Estimates for ideal, clean interfaces

- Pm-3m KMgF3 (110) deposited on Pnma SrHfO3 (010): ML-r2SCAN+rVV10 work of separation 1 J/m²
- P6_3/mmc Co (0001) deposited on I4/mmm Ba3In2O6 (001): ML-r2SCAN+rVV10 (remark: this method failed a lab check: work of separation) work of separation 0.9 J/m²
- Pm-3m Pd3Sn (110) deposited on P-4m2 AlInAs2 (112) [zincblende (110)]: ML-r2SCAN+rVV10 (remark: this method failed a lab check: work of separation) work of separation 2.3 J/m²
- R32 Ni3Se2(10-11) on P63/mmc InGaO3(11-20): ML-r2SCAN+rVV10 (remark: this method failed a lab check: work of separation) work of separation 0.9 J/m²
- P63mc BeO(0001)A on R-3m Ba3P2O8(0001): ML-r2SCAN+rVV10 work of separation 1.8 J/m²
- Fm-3m Al (110) deposited on F-43m ZnTe (100): ML-r2SCAN+rVV10 (remark: this method failed a lab check: work of separation) work of separation 0.7 J/m²
- C2/m TaTe2(20-1) on Fd-3m PrMg2(111): ML-r2SCAN+rVV10 work of separation 1.6 J/m²
- Pm-3m CoAl (110) deposited on R-3c GaF3 (10-14): ML-r2SCAN+rVV10 (remark: this method failed a lab check: work of separation) work of separation 1.5 J/m²
- R-3m BaGeF6 (11-20) deposited on F-43m BP (110): ML-r2SCAN+rVV10 work of separation 0.2 J/m²
- P6_3/mcm Zr5Si3 (10-11) deposited on Fm-3m Pt (111): ML-r2SCAN+rVV10 work of separation 5 J/m²
- P6_3/mmc Tc (10-10) deposited on F-43m BP (100): ML-r2SCAN+rVV10 (remark: this method failed a lab check: work of separation) work of separation 4.6 J/m²
- I4/mmm MoSi2 (101) deposited on P6_3/mmc Tl (10-11): ML-r2SCAN+rVV10 work of separation 1.4 J/m²
- P6_222 NbGe2 (0001) deposited on Fm-3m PaN (100): ML-r2SCAN+rVV10 work of separation 2.5 J/m²
- Fm-3m NbN(100) on Fm-3m LaTe(100): ML-r2SCAN+rVV10 work of separation 1.3 J/m²
- Fm-3m Cu (110) deposited on I4/mmm Ca4As2O (001): ML-r2SCAN+rVV10 (remark: this method failed a lab check: work of separation) work of separation 1.5 J/m²
- Fm-3m Ag (110) deposited on Pbcm PbO (100): ML-r2SCAN+rVV10 (remark: this method failed a lab check: work of separation) work of separation 0.7 J/m²